Estimated by a model fitted to DFT

1. cubic BN, complex of Sn at a site normally held by B and substitutional Be on the B site at nearest-neighbour separation: ML-predicted HSE06 complex binding energy for total charge 0 0.75 eV
2. zinc-blende GaSb, C on Ga's site next to Te on Sb's site: ML-predicted HSE06 binding energy (positive if they attract) (Fermi level at the conduction band's bottom) 0.77 eV
3. α-Al2O3, fluorine atom at an interstitial site beside substitutional carbon on the oxygen sublattice: surrogate HSE06 reaction energy gain for C_O(0) + F_i(-1) → C_O–F_i(-1) 1.23 eV
4. C (Fd-3m), S_C-Sc_C pair: ML-estimated HSE06 binding energy (positive if they attract) (Fermi level at the valence band's top) 1.08 eV
5. monoclinic HfO2, Re on the Hf sublattice adjacent to F at an interstitial site: ML-predicted HSE06 binding energy associated with Re_Hf(0) + F_i(-1) → Re_Hf–F_i(-1) 0.12 eV
6. hexagonal La2O3, Mo on La's site next to N on O's site: ML-HSE06 binding energy (positive if they attract) (Mo_La(-3) + N_O(-1) → Mo_La–N_O(-4)) 0.04 eV
7. 4H-SiC, N_Si-P_C pair: ML-estimated HSE06 binding energy (positive if they attract) (between neutral defects) 2.72 eV
8. wurtzite AlN, nearest-neighbor pair of zirconium at an aluminum site and iron substituting for aluminum: surrogate HSE06 binding energy of the +1 complex 0.09 eV
9. germanium, extra F atom between lattice sites and the N_Ge substitutional defect side by side: surrogate HSE06 complex binding energy with E_F at mid-gap 1.06 eV
10. bulk 2H-WSe2, nearest-neighbor pair of Ti substituting for W and O in place of one Se atom: estimated HSE06 binding energy of the pair in charge state -1 0.39 eV
11. wurtzite GaN (P63mc), complex of Mn replacing a Ga atom and substitutional Mn on the Ga sublattice: ML-estimated HSE06 binding energy with pair and constituents neutral 0.56 eV
12. β-Ga2O3 (C2/m), nearest-neighbour configuration of Hf occupying one Ga site and Ta substituting for Ga: surrogate HSE06 energy lowering upon pairing, Hf_Ga(+1) + Ta_Ga(+2) → Hf_Ga–Ta_Ga(+3) -0.62 eV